Machine-learning estimates, not calculations

zinc-blende GaAs, diffusing Sr interstitials in the +2 charge state by ML-estimated HSE06 → kinetic barrier to long-range diffusion 1.49 eV
polar orthorhombic HfO2, Ru(i) [+4] by ML-predicted r2SCAN → diffusion barrier 3.08 eV